Machine-learning estimates, not calculations

cubic Y2O3 (Ia-3), nearest-neighbor pair of an O interstitial and Zn on the Y site
functional: estimated HSE06
binding energy for E_F pinned at the conduction band's bottom: -0.98 eV

monoclinic HfO2 (P21/c), Sn_Hf-N_i complex
functional: ML-estimated HSE06
reaction energy gain for Sn_Hf(0) + N_i(+3) → Sn_Hf–N_i(+3): 0.56 eV

hexagonal La2O3 (P-3m1), nearest-neighbour configuration of Zn occupying one La site and a single La atom replacing O
functional: estimated HSE06
binding energy (positive if they attract) (La_O(-1) + Zn_La(-1) → La_O–Zn_La(-2)): 1.79 eV

rutile TiO2 (P42/mnm), one Zn atom in place of a host Ti atom paired with an interstitial H atom at nearest-neighbour distance
functional: surrogate HSE06
complex binding energy, Zn_Ti(0) + H_i(+1) → Zn_Ti–H_i(+1): 0.27 eV